Rough figures, taken from calculations and perturbed at random

1. HfO2 in Pca21, Al on Hf's site next to interstitial H: approximate HSE06 hybrid DFT charge-state transition level (0/−2) referenced to the VBM 4.01 eV
2. monoclinic hafnium zirconate in Pc, substitutional W on the Hf site, ordered arrangement of the alloy atoms: approximate HSE06 hybrid DFT charge-state transition level (+2/+1) referenced to the VBM 2.87 eV
3. theta-aluminum(III) oxide, vacancy–vacancy complex (V_Al–V_O): approximate HSE06 hybrid DFT charge-state transition level (−2/−3) referenced to the VBM 5.41 eV
4. 2H-aluminium nitride, Ca–S complex (Ca_Al–S_N): approximate HSE06 hybrid DFT charge-state transition level (+1/0) referenced to the VBM 0.83 eV
5. beta-trisilicon tetranitride, Al–C complex (Al_Si–C_N): approximate HSE06 hybrid DFT charge-state transition level (0/−1) referenced to the VBM 2.01 eV
6. alpha-quartz silicon(IV) oxide, F–F complex (F_O–F_O): approximate HSE06 hybrid DFT charge-state transition level (0/−2) referenced to the VBM 6.93 eV